Formula  Space group  Method  Remark  Result
W3O6(P2O7)  Amm2  ML-r2SCAN+rVV10, from the Fermi surface  -  ⟨ħω_p⟩ 2.92 eV
melt-quenched amorphous 46In2O3-29.2SiO2-24.8ZnO (mol%)  -  ML-r2SCAN+rVV10  a learned potential made the glass  Young's modulus 97 GPa
R-3m Sb(0001) on P-3m1 SrMg2N2(0001)  -  ML-r2SCAN+rVV10  this method failed a lab check  interfacial work of separation 0.53 J m-2
BiVSiO6  P21/c  ML-HSE06  -  optical dielectric constant 4.33
CoFe14SnAs16  I-42m  ML-HSE06  -  estimated electronic band gap 0.00 eV
Cu2NbPd2  Cmmm  ML-r²SCAN  -  heat of formation -0.17 eV atom⁻¹
calcium metaborate-IV(210) slab  -  ML-r2SCAN+rVV10  -  surface energy γ 0.87 J m-2
NaAgUSe3  C2/m  ML-HSE06  -  estimated electronic band gap 1.71 eV
GaAs0.9375Sb0.0625/Al0.625Ga0.375As heterojunction, coherently strained to (001)-oriented GaAs  -  ML-HSE06 + SOC  this method failed a lab check  valence band offset (GaAs0.9375Sb0.0625 relative to Al0.625Ga0.375As) 0.48 eV
W5Si3 on a Si(100) substrate, with Au segregation  -  ML-r2SCAN with HSE06 band edges  this method failed a lab check  n-SBH 0.64 eV
TiS3 monolayer supported on Ir(100)  -  ML-r2SCAN+rVV10  -  work per unit area to rigidly separate the interface 3.09 J m-2
AlGaP6O18  Aea2  ML-HSE06  -  optical dielectric constant 2.36